# Output of a DFT surrogate for known or invented materials (not simulated directly)

When the (1 1 2) surface of Co2HgAs2 (#139) is calculated with ML-RPBE, the ΔE_O (RPBE) is 1.07 eV.